Sr(OH)2 (P-3m1) was studied in ML-r²SCAN+U+rVV10 and HSE06, where its real part of the refractive index equals 1.584.
Cu3LaS3 (R-3) was studied in ML-r2SCAN, where its real part of the refractive index equals 2.98.
Within ML-HSE06, Li2CN2 (I4/mmm) is found to have a real part of the refractive index of 1.629.
BaCdO6Ti2 (Cc) was studied in ML-r²SCANh, of the electrons alone, at long wavelengths, where its real part of the refractive index equals 2.19.
HfMgN2 (P3m1) was studied in ML-r2SCAN, where its real part of the refractive index equals 2.50.
Gd2Nb2Sb2O9 (P-42m) was studied in ML-HSE06, of the electrons alone, at long wavelengths, where its real part of the refractive index equals 2.43.
Within ML-r²SCAN+U and HSE06, Ho2MoO6Sb (R-3) is found to have a real part of the refractive index of 2.26.
Within ML-r²SCANh, of the electrons alone, at long wavelengths, Cd9O29ReV6Y2 (I222) is found to have a real part of the refractive index of 2.07.
Mn2Pd3O8 (C2/m) was studied in ML-HSE06, where its real part of the refractive index equals 2.68.
Within ML-HSE06, Ac2Zn2HfO7 (P-421m) is found to have a real part of the refractive index of 1.91.
Within ML-r2SCAN, O8Sr2TeU (P21/c) is found to have a real part of the refractive index of 1.96.
Within ML-HSE06, KNiPSe4 (P42/mnm) is found to have a real part of the refractive index of 2.13.
MgAl2SiO6 (Fd-3m) was studied in ML-r²SCAN and HSE06, where its real part of the refractive index equals 1.73.
CsLaS4Si (P212121) was studied in ML-HSE06, where its real part of the refractive index equals 2.05.
ordered MgTe0.75Se0.25 (P-43m) was studied in ML-HSE06, where its real part of the refractive index equals 2.19.
Ga2LuO6Y (Pmc21) was studied in ML-HSE06, where its real part of the refractive index equals 1.99.
F6FeMnNa (P-31c) was studied in ML-HSE06, where its real part of the refractive index equals 1.498.
Within ML-HSE06, Al2La2Mg2N9Sr5 (Cc) is found to have a real part of the refractive index of 2.46.
HLa4MgN7Si3 (P1) was studied in ML-HSE06, where its real part of the refractive index equals 2.61.
Within ML-r²SCAN+U and HSE06, BaMnO4 (P212121) is found to have a real part of the refractive index of 1.97.
Within ML-r²SCAN and HSE06, BaRuO4 (P21/c) is found to have a real part of the refractive index of 1.89.
Within ML-HSE06, BKLi2O3 (Pnma) is found to have a real part of the refractive index of 1.542.
Within ML-HSE06, MgHfGe2O7 (P-1) is found to have a real part of the refractive index of 1.83.
Within ML-HSE06, Ag3MoSe2Te2 (Cmm2) is found to have a real part of the refractive index of 2.68.